Estimates, from a fitted model

Each compound, then its ML-estimated bulk modulus [GPa]
CdBi$_{3}$ | 40.4
V$_{0.1}$Ti$_{0.9}$ | 105
SrK2Sn4Cl12 | 19.6
CaCr$_{2}$Ge$_{2}$O$_{6}$ | 98
Ta$_{5}$S$_{2}$ | 190
GdO (Fm-3m) | 151
Al$_{1.04}$Pt$_{2.96}$ | 251
Cs$_{2}$CoO$_{3}$ | 28.3
Mg1.96Co1.04O4 (Fd-3m) | 157
Al2Cr3O12 | 41.8
Tb$_{4}$NiCS$_{9}$ | 73
MnAgSb (F-43m) | 54
NdFe3SbP3 | 110
HoCo0.2Os0.8Si2 | 157
Tl$_{1.9}$Cd$_{0.1}$Mn$_{2}$O$_{7}$ | 204
GeO | 39.6
Ga(Yb$_{3}$Te$_{4}$)$_{2}$ | 44.9
BaAs$_{8}$ | 31.0
Ca$_{2}$Re$_{2}$O$_{7}$ | 173
CaSiP$_{2}$ | 65
Cu$_{0.95}$Au$_{0.05}$ | 146
SrS0.33Se0.67 | 49.5
Ta$_{0.83}$W$_{0.17}$ | 211
CaNaIrClO$_{6}$ | 55